# Surrogate-model predictions for possibly hypothetical materials (not simulated directly)

| Formula | Symmetry | System | Functional | Remark | Result |
|---|---|---|---|---|---|
| Rb$_2$ZrF$_6$ (rubidium zirconium fluoride) | Fm-3m, cubic | (331)-oriented surface, from the bulk band edges | ML-DFT-HSE06 | - | ionization potential 10.29 eV |
| amorphous Sb64Si7Se25Te4 | - | - | ML-r2SCAN with HSE06's shift | a learned potential made the glass; this method failed a lab check | estimated Tauc gap 0.37 eV |
| Zn$_{12}$Ni$_8$Sb$_4$Pd$_5$ | Pnnn, orthorhombic | - | ML-DFT-PBEsol | - | shear modulus 46.4 GPa |
| Fr$_3$RhF$_6$ (francium rhodium fluoride) | Fm-3m, cubic | - | ML-DFT-r2SCAN | - | shear modulus 10.0 GPa |
| SrPb$_{15}$Se$_{16}$ (strontium lead selenide) | Im-3m, cubic | - | ML-r2SCAN+rVV10 | - | hole mass 0.176 m_e |
| amorphous Sn5C71Te24 | - | - | ML-r2SCAN+rVV10 | a learned potential made the glass | formation energy -0.07 eV/atom |
| C$_{14}$H$_{20}$N$_2$S$_2$ | P-1, triclinic | - | ML-DFT-HSE06 | - | estimated band gap 3.87 eV |
| intermetallic Mo$_{11}$Zn$_4$ | P2/m, monoclinic | - | ML-DFT-r2SCAN | - | bulk modulus 215 GPa |
| Ce$_2$Ni$_3$Si$_5$ (cerium nickel silicide) | P4$_1$, tetragonal | one silicon and one nickel atom with their lattice sites swapped, charge: 0 | ML-DFT-r2SCAN | - | energy to exchange two nearby atoms 1.22 eV |
| TaGaB | Cmcm | (131) surface | ML-DFT-r2SCAN | - | adsorption energy of O by r2SCAN -1.61 eV |
| amorphous Ta69Sr31 oxide | - | - | ML-r2SCAN+rVV10 | a learned potential made the glass | Young's modulus 74 GPa |
| non-crystalline AgGeTe (atomic ratio Ag:Ge:Te = 7:21:72) | - | - | ML-r2SCAN with HSE06's shift | a learned potential made the glass; this method failed a lab check | estimated Tauc gap 0.41 eV |
| L12 NbRh$_3$(110)/zircon-type ZrSiO$_4$(110) Schottky contact | - | - | ML-r2SCAN+rVV10 with HSE06 band edges | this method failed a lab check | electron barrier 1.90 eV |
| LaCu5 | P6/mmm | - | ML-DFT-PBEsol | - | resistivity at 300 K 22.2 μΩ cm |
| non-crystalline La–Si–Sr–O–N (26.7 at.% La, 9.3 at.% Si, 4.5 at.% Sr, 52.4 at.% O and 7.1 at.% N) | - | - | ML-DFT-HSE06 | a learned potential made the glass | estimated gap with tail states 4.09 eV |
| BeCu on top of ZnSe(001) | - | - | ML-DFT-r2SCAN | - | interface energy 1.24 J/m² |
| RuZr on amorphous SiO2 | - | - | ML-DFT-r2SCAN | a learned potential made the glass | unrelaxed work of separation 2.23 J/m² |
| HfGe$_4$O$_{10}$ | Pbcn, orthorhombic | - | ML-DFT-r2SCAN | - | hole mass 2.40 m_e |
| trigonal HfS$_2$(0001)/monoclinic MgGeO$_3$(11-1) stack | - | - | ML-r2SCAN+rVV10 with HSE06 band edges | - | valence offset (film less substrate) 1.07 eV |
| CuBiP$_2$S$_6$ | P-1, triclinic | (101)-oriented surface, from the bulk band edges | ML-r2SCAN+rVV10 | - | ionization potential 5.74 eV |
| Ag$_2$SeO$_3$ | P2$_1$/c, monoclinic | Sc$_{O}$ defect | ML-DFT-HSE06 | further charges may be stable | transition level above valence band (+1/0) 1.71 eV |
| SrHgS$_2$ (strontium mercury sulfide) | R-3m, rhombohedral | (01-12)-oriented surface | ML-r2SCAN+rVV10 | - | surface energy 0.35 J/m² |
| amorphous In7Te93 | - | - | ML-r2SCAN+rVV10 | a learned potential made the glass | density 5.79 g/cm³ |
| ZrGe2 on SiGe(001) | - | - | ML-r2SCAN with HSE06 band edges | this method failed a lab check | electron barrier 0.58 eV |